ZrScSiAu6 (space group I-43m) by ML-r2SCAN -> energy of formation -0.46 eV per atom
Hf<sub>0.59</sub>Y<sub>0.41</sub> metallic glass (mass density 2.718 g cm⁻³) by ML-r2SCAN+rVV10 (remark: a learned potential made the glass) -> Young's modulus 76 GPa
Ca<sub>4</sub>Y<sub>5</sub>Zn<sub>3</sub>SiB (space group P1, triclinic) by ML-r2SCAN, quasi-harmonic to first order -> mean linear thermal expansion at 300 K by r2SCAN 12.4 10⁻⁶/K
1L MoSe<sub>2</sub>/Mg (0001) by ML-r2SCAN+rVV10 with HSE06 band edges (remark: this method failed a lab check) -> electron barrier 0.54 eV
CaCo5P3 (space group Cmcm) by ML-r2SCAN -> shear modulus 97 GPa
terbium orthochromite(11-20) surface (space group R-3c, rhombohedral), from the bulk band edges by ML-HSE06 (remark: 4f levels left out) -> ionization potential 6.56 eV
Ca<sub>2</sub>MgCdS<sub>4</sub> (space group P2/m, monoclinic) by ML-r2SCAN -> bulk modulus 70 GPa
junction between Si<sub>0.8125</sub>Ge<sub>0.15625</sub>Sn<sub>0.03125</sub> and Si<sub>0.71875</sub>Ge<sub>0.15625</sub>Sn<sub>0.125</sub> on Si<sub>0.75</sub>Ge<sub>0.25</sub>(001) by ML-HSE06 with spin–orbit coupling (remark: this method failed a lab check) -> hole barrier from the first layer into the second -0.34 eV
La<sub>0.6</sub>B<sub>0.4</sub>O<sub>1.5</sub> on a Si substrate by ML-r2SCAN with hybrid band edges (remark: a learned potential made the glass; this method failed a lab check) -> electron barrier 2.36 eV
Ba<sub>9</sub>SrPa<sub>2</sub>In<sub>6</sub>Te<sub>18</sub> (space group C2/m, monoclinic) by ML-r2SCAN+rVV10 -> mean electron mass 13.2 electron masses
CuBe3Se4 (space group P-43m) by ML-HSE06 -> estimated band gap 0.00 eV
Y<sub>4</sub>Tc<sub>7</sub>Ge<sub>6</sub>(100) surface (space group Im-3m, cubic) by ML-r2SCAN -> surface energy 1.91 J/m²
GeTe<sub>3</sub>Pb<sub>2</sub>Se<sub>10</sub> (space group R-3m, rhombohedral) by ML-r2SCAN+rVV10 -> estimated band gap 0.03 eV
Pd<sub>9</sub>SnAl<sub>2</sub> (space group P4/mmm, tetragonal) by ML-r2SCAN -> bulk modulus 176 GPa
ZnAlAsTe (space group Pmm2, orthorhombic) by ML-r2SCAN -> energy of formation -0.52 eV per atom
InAl2N3 (space group Cc), N vacancy by ML-HSE06 (remark: further charges may be stable) -> transition level above valence band (+1/0) 3.15 eV